Calculated results with some random noise added

At the approximate HSE06 level, the nearest-neighbour configuration of a single Ga vacancy and the Sn-on-Ga substitution in hexagonal GaN shows an energy released by the reaction Sn_Ga(+1) + v_Ga(0) → Sn_Ga–v_Ga(+1) of 0.15 eV.
According to approximate HSE06, the nearest-neighbour pair of an extra H atom between lattice sites and the Be-on-B substitution in cubic BN has a pair binding energy at total charge -2 of -0.38 eV.
At the approximate HSE06 level, the nearest-neighbour pair of Nb substituting for Hf and F on the O sublattice in monoclinic HfO2 shows a binding energy (positive if they attract) (between neutral defects) of 1.45 eV.
At the approximate HSE06 level, the 1NN complex of one F atom in place of a host O atom with La at a site normally held by Zr in monoclinic ZrO2 shows a binding energy, neutral complex from neutral partners of 4.33 eV.